Learned estimates of DFT results for real and hypothetical materials (not calculations).

Within ML-r2SCAN, quasi-harmonic to first order, La₃Zn₃Ni₂As₇Rh₂ (F4̄3m, No. 216) is found to have a mean linear thermal expansion at 300 K by r2SCAN of 13.7 10⁻⁶/K.
Within ML-DFT-r2SCAN, DyYFe₄ (F4̄3m, No. 216) is found to have a mean linear thermal expansion at 300 K of 13.8 ppm/K.
Within ML-r2SCAN, quasi-harmonic to first order, Hf3CuNi2O10 (R3m) is found to have a mean linear thermal expansion at 300 K by r2SCAN of 6.6 10⁻⁶/K.
Within ML-r2SCAN+U, LuNiN₃ (P2₁/c, No. 14) is found to have a mean linear thermal expansion at 300 K of 9.6 ppm/K.
Within ML-DFT-r2SCAN, CuGeSbSe (R3m, No. 160) is found to have a mean linear thermal expansion at 300 K of 8.9 ppm/K.
Ta2MgN (Pmmn) was studied in ML-r2SCAN, quasi-harmonic to first order, where its mean linear thermal expansion at 300 K by r2SCAN equals 7.0 10⁻⁶/K.
Within ML-r2SCAN, quasi-harmonic to first order, CaSc₂ZrO₆ (R3, No. 146) is found to have a mean linear thermal expansion at 300 K by r2SCAN of 7.3 10⁻⁶/K.
Sr₂SnSbP (R3̄, No. 148) was studied in ML-r2SCAN+rVV10, where its mean linear thermal expansion at 300 K equals 10.5 ppm/K.
Within ML-DFT-r2SCAN, lithium thiogallate (I4̄2d, No. 122) is found to have a mean linear thermal expansion at 300 K of 10.2 ppm/K.
Within ML-r2SCAN+rVV10, quasi-harmonic to first order, Sc₁₂Te₄As₃Se₃ (Pm, No. 6) is found to have a mean linear thermal expansion at 300 K by r2SCAN of 12.0 10⁻⁶/K.
Within ML-r2SCAN+U, BiGa₂O₅ (Pnma, No. 62) is found to have a mean linear thermal expansion at 300 K of 6.1 ppm/K.
Within ML-r2SCAN, quasi-harmonic to first order, BiAlO₃ (Pcca, No. 54) is found to have a mean linear thermal expansion at 300 K by r2SCAN of 4.5 10⁻⁶/K.
Co₇NiSi₁₆ (Fm3̄m, No. 225) was studied in ML-DFT-r2SCAN, where its mean linear thermal expansion at 300 K equals 8.2 ppm/K.
Al₈Fe₁₅B₁₈ (I4̄m2, No. 119) was studied in ML-r2SCAN, quasi-harmonic to first order, where its mean linear thermal expansion at 300 K by r2SCAN equals 7.3 10⁻⁶/K.
Within ML-DFT-r2SCAN, MgCdGe2P4 (I-4) is found to have a mean linear thermal expansion at 300 K of 5.3 ppm/K.
Within ML-r2SCAN, quasi-harmonic to first order, MgZnRe₂N₄ (P2₁/m, No. 11) is found to have a mean linear thermal expansion at 300 K by r2SCAN of 6.2 10⁻⁶/K.